At the ML-r2SCAN level, a (001)-oriented surface of orthorhombic ZrSi (Pnma, orthorhombic) shows a WF of 3.57 eV.

According to ML-r2SCAN, a (102)-oriented surface of tetragonal V$_{3}$Al (P4/mmm, tetragonal) has a WF of 4.47 eV.

According to ML-r2SCAN, the (112) surface of TiCoGe (P4/nmm) has a WF of 4.47 eV.

According to ML-r2SCAN, a (111)-oriented surface of orthorhombic Li$_{18}$Al$_{10}$Cd$_{3}$Ag$_{5}$ (Pmmn, orthorhombic) has a WF of 3.25 eV.

At the ML-r2SCAN level, a (110)-oriented surface of tetragonal Cu$_{2}$RuPtIn$_{2}$ (P4$_{2}$/nnm, tetragonal) shows a WF of 4.48 eV.

According to ML-r2SCAN, a (0001)-oriented surface of hexagonal HfMoC$_{2}$ (P6$_{3}$/mmc, hexagonal) has a WF of 3.52 eV.

According to ML-r2SCAN, a (120)-oriented surface of monoclinic Sr$_{2}$TiIn$_{4}$Ni$_{5}$Pt$_{4}$ (C2/m, monoclinic) has a WF of 3.77 eV.

According to ML-r2SCAN, a (110)-oriented surface of tetragonal SrPd$_{4}$Ga$_{8}$ (I4/mmm, tetragonal) has a WF of 3.61 eV.